Surrogate-model predictions

At the surrogate r2SCAN+rVV10 level, Pnma IrGe(011) on a R-3m LiCoO2(0001) substrate (remark: this method failed a lab check: work of separation) shows a work per unit area to separate the interface into two free surfaces of 0.9 J/m2.